Surrogate-model predictions for materials that may not exist (not calculations):

With ML-r2SCAN, we obtain for a-Sn12Ge56S32 (at.%) (remark: a learned potential made the glass) a static dielectric constant ε_0 of 26.8.
Calculations on the (131) facet of CsK4ReO6 (cesium potassium rhenium oxide) (space group C2/m) (from the bulk band edges) with ML-HSE06 yield an E_vac − E_VBM of 4.33 eV.
With ML-r2SCAN+rVV10, we obtain for the (114) facet of Li2Se (lithium selenide) (space group I4/mmm) a surface formation energy of 0.47 J m-2.
With ML-r2SCAN, we obtain for the (14-1) facet of MnNi3Ga intermetallic (space group C2/c) a workfunction of 4.72 eV.
Calculations on HoWH3 (holmium tungsten hydride) (space group P2_1) with ML-r2SCAN+U (remark: 4f levels left out) yield an estimated bandgap energy of 0.38 eV.
Calculations on Sr0.3Al0.25Si0.23Mg0.22O1.355 glass with ML-r2SCAN (remark: a learned potential made the glass) yield an E_form of -3.11 eV/atom.
Calculations on a-ZrO2–SiO2–HfO2 (64 mol% ZrO2, 24 mol% SiO2, 12 mol% HfO2) with ML-r2SCAN (remark: a learned potential made the glass) yield a static dielectric constant ε_0 of 17.0.
With ML-r2SCAN+rVV10, we obtain for Th2BeNa2Si3N8 (space group P6_3/mmc) a modulus of rigidity (G) of 69 GPa.
With ML-r2SCAN, we obtain for Mg2CuIn8 intermetallic (space group P4/mmm) a Drude plasma frequency of 7.33 eV.
Calculations on Na8TiO6 (sodium titanium oxide) (space group I-4) with ML-r2SCAN yield a modulus of rigidity (G) of 25.0 GPa.
With ML-r2SCAN+rVV10, we obtain for RuAu5Sb5BrF36 (space group P-1) a hole mass of 19.3 mₑ.
Calculations on Cu at infinite dilution in Rh (space group P6_3/mmc) with ML-r2SCAN yield an impurity solution energy relative to its pure element of 0.26 eV.
With ML-HSE06 with spin–orbit coupling, we obtain for the Ge0.1875Si0.8125/Ge heterojunction grown on Si0.25Ge0.75(110) (remark: this method failed a lab check) a CBM of Ge relative to Si0.8125Ge0.1875 of 0.34 eV.
Calculations on K5Te3 (space group I4/m) with ML-HSEsol yield a clamped-ion dielectric permittivity ε(∞) of 4.00.
Calculations on the (131) facet of RhPd2As6 (rhodium palladium arsenide) (space group P2_1/c) with ML-RPBE yield a DFT-RPBE adsorption energy E_ads of O of 1.08 eV.
Calculations on the (105) facet of ZnZrP2 (zinc zirconium phosphide) (space group I-42d) with ML-r2SCAN yield a surface formation energy of 0.81 J m-2.
Calculations on ordered Ca0.75Sr0.25Mg (space group P4/mmm) with ML-r2SCAN yield a bulk modulus of 24.6 GPa.
Calculations on bilayer CrI3 with ML-r2SCAN+rVV10 (remark: this method failed a lab check) yield a separation energy per unit area of 0.212 J m-2.
With ML-r2SCAN with HSE06's shift, we obtain for a-Ge31Sb21Te15Se33 (at.%) (remark: a learned potential made the glass; this method failed a lab check) an estimated E_Tauc of 0.63 eV.
Calculations on Mn4Fe3Sn2Ir4 (space group F-43m) with ML-r2SCAN yield a modulus of rigidity (G) of 59 GPa.
With ML-HSE06 with spin-orbit coupling where it matters, over all directions, we obtain for Cd2MgLaSbS6 (space group P-1) an effective mass of electrons of 0.66 mₑ.
Calculations on Ti2Ga deposited on InGaAs2 (001) with ML-r2SCAN yield an interfacial energy γ of 0.23 J m-2.
Calculations on Cd3Zn2MgLi6As6 (space group P4mm) with ML-r2SCAN yield a high-frequency dielectric constant ε_∞ (r2SCAN) of 10.7.
Calculations on NiPdAl intermetallic (space group Pmmn) with ML-r2SCAN yield a room-temperature resistivity of 9.2 uOhm cm.
Calculations on Mg7CdZn24O32 (magnesium cadmium zinc oxide) (space group P1) (at 300 K) with ML-r2SCAN yield a lattice thermal conductivity κ_l in the absence of isotopic disorder of 16.2 W/(m·K).
With ML-r2SCAN, we obtain for the (100) surface of MnNi2As (space group Fm-3m) a workfunction of 4.57 eV.
Calculations on NbCrN deposited on CdSe (0001) with ML-r2SCAN yield an interfacial energy γ of -0.20 J m-2.
With ML-r2SCAN+rVV10 with HSE06 band edges, we obtain for Ge on Hg's site in MgHg3Te4 (space group P-43m) (remark: further charges may be stable) an ε(0/-1) − E_v of 1.02 eV.
With ML-r2SCAN+rVV10, we obtain for a-Hf45N55 (at.%, 2.884 g/cm3) (remark: a learned potential made the glass) an E_form of -1.72 eV/atom.
With ML-r2SCAN+rVV10, we obtain for the (01-12) facet of Mn2B3 (manganese boride) (space group R-3m) a workfunction of 4.55 eV.
Calculations on single-layer WSi2N4 supported on Ga (010) with ML-r2SCAN+rVV10 with HSE06 band edges (remark: this method failed a lab check) yield an E_c − E_F at the interface of 1.43 eV.
With ML-r2SCAN, we obtain for PdInF5 (palladium indium fluoride) (space group C2) a clamped-ion dielectric permittivity ε(∞) of 2.79.